Machine-learning estimates, not calculations

surrogate r2SCAN+rVV10 gives a MgO(100)/KYS2(10-14) junction a separation work of 0.4 J m⁻². surrogate r2SCAN+rVV10 predicts that P-3m1 ZrS2(0001) on Fd-3m C(100) has a separation work of 1.8 J m⁻². surrogate r2SCAN+rVV10 gives a ScPd3(110)/BP(110) junction (remark: this method failed a lab check: work of separation) a separation work of 2.7 J m⁻². surrogate r2SCAN+rVV10 gives a Ru5Si3(010)/TaRu(111) junction a separation work of 5.6 J m⁻². surrogate r2SCAN+rVV10 predicts that Fd-3m Si(100) on Pnma CaZrO3(100) has a separation work of 1.7 J m⁻². surrogate r2SCAN+rVV10 gives a hexagonal CdSe(10-10)/NaI(100) junction a separation work of 0.3 J m⁻². surrogate r2SCAN+rVV10 predicts that Pm-3m FeRh(110) on P63/mmc V2GaC(0001) has a separation work of 4.8 J m⁻². surrogate r2SCAN+rVV10 predicts that a HfIr3(100)/PtSe2(0001) junction has a separation work of 2.1 J m⁻². surrogate r2SCAN+rVV10 predicts that Pbcn Mo2C(010) on R3m Sb2TeSe2(0001) (remark: this method failed a lab check: work of separation) has a separation work of 1.7 J m⁻². surrogate r2SCAN+rVV10 predicts that a Fe4N(110)/Nb4O5(100) junction has a separation work of 3.3 J m⁻². surrogate r2SCAN+rVV10 gives a PrH2(111)/NiTiO3(0001) junction (remark: this method failed a lab check: work of separation) a separation work of 2 J m⁻². surrogate r2SCAN+rVV10 predicts that Fd-3m YPt2(100) on Fm-3m Pb(100) has a separation work of 1.9 J m⁻². surrogate r2SCAN+rVV10 predicts that Fm-3m HfB12(100) on P63/m Nb3Te4(10-10) has a separation work of 1.7 J m⁻². surrogate r2SCAN+rVV10 predicts that a HfGe2(010)/YAg(100) junction has a separation work of 3.6 J m⁻². surrogate r2SCAN+rVV10 gives a TbZn(111)/Cr3C(010) junction a separation work of 4 J m⁻². surrogate r2SCAN+rVV10 predicts that a SrPd2(111)/Hf2Ge(112) junction has a separation work of 3 J m⁻². surrogate r2SCAN+rVV10 gives a HfGe2(010)/ZrB2(0001) junction a separation work of 4.7 J m⁻². surrogate r2SCAN+rVV10 gives a ZnSiN2(010)/CaCN2(01-12) junction a separation work of 1.3 J m⁻². surrogate r2SCAN+rVV10 predicts that a NaScO2(10-14)/KH(100) junction has a separation work of 0.4 J m⁻². surrogate r2SCAN+rVV10 predicts that P42/nmc Nb4O5(101) on P63/mmc Tc(10-10) has a separation work of 2.8 J m⁻². surrogate r2SCAN+rVV10 gives Ni(111) on ZrSiO4(100) (zircon structure) (remark: this method failed a lab check: a work of adhesion's change between two substrates) an ideal work of separation (W_sep) of 1.1 J m⁻². surrogate r2SCAN+rVV10 predicts that a Ti3SiC2(10-12)/TaNi2(001) junction has a separation work of 4.4 J m⁻². surrogate r2SCAN+rVV10 predicts that BaO(001) with a Pt3Sn(111) overlayer (remark: this method failed a lab check: a work of adhesion's change between two substrates) has an ideal work of separation (W_sep) of 1 J m⁻². surrogate r2SCAN+rVV10 predicts that R-3 BaSnF6(01-12) on Fm-3m SrTe(100) has a separation work of 0.6 J m⁻².